Surrogate-model predictions for materials that may not exist (not first-principles results):

## Zn3Ga4 (space group R3)
ML-r²SCAN results
E_form (SOC): 0.12 eV atom⁻¹